Estimated by a model fitted to DFT

Formula  Method  Remark  Work of separation [J/m²]
Y(0001) on MoC(10−10) (tungsten carbide structure)  estimated r2SCAN+rVV10  this method has passed no lab check, and failed one on pairs that react  4.24
hafnium(0001)–calcium tungstate (001) interface  estimated r2SCAN+rVV10  this method failed a lab check: a work of adhesion's change between two substrates  2.16